Estimated by a model fitted to DFT

With estimated r2SCAN+rVV10, we obtain for orthorhombic CaTi2O4(010) on a rhombohedral LiPb(11-20) substrate a work per unit area to separate the interface into two free surfaces of 1.28 J/m2.
Calculations on the Fe(110)/CoSi(110) interface with estimated r2SCAN+rVV10 (remark: this method has passed no lab check, and failed one on pairs that react) yield a reversible work per unit area to separate the interface into two free surfaces of 3.6 J/m2.
Calculations on P21/c Pd7Se2(001) on Pa-3 PdAs2(100) with estimated r2SCAN+rVV10 yield a work per unit area to separate the interface into two free surfaces of 2.03 J/m2.
With estimated r2SCAN+rVV10, we obtain for hexagonal AuSn(10-10) on a rhombohedral SrSn2As2(0001) substrate a work per unit area to separate the interface into two free surfaces of 0.63 J/m2.
Calculations on I41/amd GdVO4(100) on P21/m V2O5(001) with estimated r2SCAN+rVV10 yield a work per unit area to separate the interface into two free surfaces of 0.69 J/m2.
With estimated r2SCAN+rVV10, we obtain for trigonal ZrSe2(0001) on an orthorhombic CaCl2(110) substrate a work per unit area to separate the interface into two free surfaces of 0.14 J/m2.
Calculations on Cu3Au(111) on Pd2Si(11−21) (Fe2P structure) with estimated r2SCAN+rVV10 (remark: this method has passed no lab check, and failed one on pairs that react) yield a reversible work per unit area to separate the interface into two free surfaces of 2.81 J/m2.
Calculations on marcasite-type NiSb2(010) on a rhombohedral MgPSe3(0001) substrate with estimated r2SCAN+rVV10 (remark: this method failed a lab check: work of separation) yield a work per unit area to separate the interface into two free surfaces of 0.26 J/m2.
Calculations on orthorhombic NiSi(011) on a cubic ScPt3(100) substrate with estimated r2SCAN+rVV10 yield a work per unit area to separate the interface into two free surfaces of 4.1 J/m2.
Calculations on P-3m1 Ta2C(0001) on Pm-3m NdZn(111) with estimated r2SCAN+rVV10 yield a work per unit area to separate the interface into two free surfaces of 3.57 J/m2.
With estimated r2SCAN+rVV10, we obtain for the Nb(110)/TaSi2(10−11) interface (remark: this method has passed no lab check, and failed one on pairs that react) a reversible work per unit area to separate the interface into two free surfaces of 4.01 J/m2.
With estimated r2SCAN+rVV10, we obtain for Fm-3m NdTe(100) on I-42m Cu2CdSiTe4(001) (remark: this method failed a lab check: work of separation) a work per unit area to separate the interface into two free surfaces of 0.89 J/m2.